ML estimates (not simulated directly)

With ML-r2SCAN, we obtain for the (001) surface of tetragonal Ba1 N2 Zn2 (I4/mcm, #140) an ionization potential (IP) of 1.40 eV.

Calculations on the (100) surface of tetragonal Bi1 La1 O4 (I41/a, #88) with ML-r2SCAN yield an ionization potential (IP) of 6.61 eV.

With ML-r2SCAN, we obtain for the (01-12) surface of rhombohedral tricalcium tungstate (R-3, #148) an ionization potential (IP) of 4.75 eV.

Calculations on the (01-12) surface of rhombohedral Ba6 O1 S1 Si2 (R-3, #148) with ML-r2SCAN+U yield an ionization potential (IP) of 2.09 eV.

With ML-r2SCAN+rVV10, we obtain for the (100) surface of cubic F6 H3 Sc1 (Im-3, #204) an ionization potential (IP) of 10.09 eV.

With ML-r2SCAN+U, we obtain for the (111) surface of RbNaZrO3 (C2/c) an ionization potential (IP) of 4.29 eV.

Calculations on the (010) surface of Gd2HfO5 (Pnma) with ML-r2SCAN yield an ionization potential (IP) of 5.64 eV.

With ML-r2SCAN, we obtain for the (10-11) surface of hexagonal zinc metasilicate (P63/mmc, #194) an ionization potential (IP) of 6.70 eV.

Calculations on the (116) surface of tetragonal Hg2 Mg1 Se3 (I-4m2, #119) with ML-r2SCAN+rVV10 yield an ionization potential (IP) of 5.88 eV.

Calculations on the (111) surface of cubic double perovskite strontium magnesium molybdate with ML-r2SCAN+U yield an ionization potential (IP) of 4.44 eV.

Calculations on the (100) surface of orthorhombic Ca1 F6 Sr2 (Immm, #71) with ML-r2SCAN+rVV10 yield an ionization potential (IP) of 8.02 eV.

Calculations on the (102) surface of monoclinic Ag9 K3 O8 Sn1 (P2, #3) with ML-r2SCAN+rVV10 yield an ionization potential (IP) of 4.30 eV.

Calculations on the (001) surface of Tm2HfO5 (Cmcm) with ML-r2SCAN (remark: 4f levels left out) yield an ionization potential (IP) of 5.00 eV.

Calculations on the (0001) surface of rhombohedral Ni1 O4 Rb1 V1 (R-3, #148) with ML-r2SCAN+U yield an ionization potential (IP) of 4.35 eV.

Calculations on the (20-1) surface of monoclinic Cs6 S1 Se2 (C2/m, #12) with ML-r2SCAN+rVV10 yield an ionization potential (IP) of 2.49 eV.

Calculations on the (111) surface of orthorhombic Al2 C2 Sr1 (Fddd, #70) with ML-r2SCAN yield an ionization potential (IP) of 2.74 eV.

Calculations on the (001) surface of SnPO3F3 (P-1) with ML-r2SCAN yield an ionization potential (IP) of 9.25 eV.

With ML-r2SCAN, we obtain for the (10-14) surface of rhombohedral Ac2 Ga2 Mg1 O7 (R32, #155) an ionization potential (IP) of 5.46 eV.

With ML-r2SCAN+U, we obtain for the (010) surface of monoclinic Al8 Ca1 Mg3 O16 (Cm, #8) an ionization potential (IP) of 6.02 eV.

With ML-r2SCAN, we obtain for the (10-14) surface of rhombohedral I1 Mg2 N1 (R-3m, #166) an ionization potential (IP) of 4.71 eV.

Calculations on the (101) surface of RaLaCuS3 (Pnma) with ML-r2SCAN yield an ionization potential (IP) of 4.33 eV.

With ML-r2SCAN, we obtain for the (001) surface of tetragonal P3 Rb1 Zn4 (P4/mmm, #123) an ionization potential (IP) of 1.55 eV.

With ML-r2SCAN, we obtain for the (100) surface of triclinic Fe4 Mo5 O17 (P-1, #2) an ionization potential (IP) of 4.97 eV.

With ML-r2SCAN+rVV10, we obtain for the (111) surface of β-K2Hg3Ge2S8 an ionization potential (IP) of 5.56 eV.